Values estimated by a neural network for real and hypothetical materials.

[ML-r2SCAN] cubic Ir1 Pd1 Y2 (Fm-3m, No. 225): shear modulus = 37.0 GPa
[ML-r2SCAN] tetragonal B4 Mn1 Pr1 (I4/mmm, No. 139): shear modulus = 152 GPa
[ML-r2SCAN] monoclinic Au8 Ba16 Ga32 Ge21 Si3 (P2/m, No. 10): shear modulus = 35.9 GPa
[ML-r2SCAN] monoclinic Co1 Ge2 Sr2 (C2/m, No. 12): shear modulus = 30.3 GPa
[ML-r2SCAN] cubic Mg1 Sn1 Zn1 (F-43m, No. 216): shear modulus = 32.5 GPa
[ML-PBEsol] trigonal Li8 N39 Ti4 Zr26 (P-3, No. 147): shear modulus = 133 GPa
[ML-r2SCAN+rVV10] tetragonal Ba1 La1 Mn2 Se5 (P4/mmm, No. 123): shear modulus = 24.1 GPa
[ML-r2SCAN] cubic Mn2 O7 Sr2 (Fd-3m, No. 227): shear modulus = 74 GPa
[ML-r2SCAN+rVV10] triclinic Ca7 Cs12 H12 S4 Te3 (P-1, No. 2): shear modulus = 10.0 GPa
[ML-r2SCAN] monoclinic Co2 La3 Sc2 (C2/m, No. 12): shear modulus = 17.5 GPa
[ML-r2SCAN] BiCaNbO6 (P42nm): shear modulus = 70 GPa
[ML-r2SCAN] monoclinic B2 Bi1 Mg2 Zn5 (C2/m, No. 12): shear modulus = 28.5 GPa
[ML-r2SCAN] monoclinic Mg5 Pd6 Y1 (P2/m, No. 10): shear modulus = 29.1 GPa
[ML-r2SCAN+rVV10] monoclinic La3 Sb1 Se4 Sr1 (C2/c, No. 15): shear modulus = 29.0 GPa
[ML-r2SCAN] orthorhombic Ir1 Pa1 Y1 (Pnma, No. 62): shear modulus = 32.9 GPa
[ML-r2SCAN+rVV10] tetragonal Au2 Ru1 Zr1 (P4/mmm, No. 123): shear modulus = 83 GPa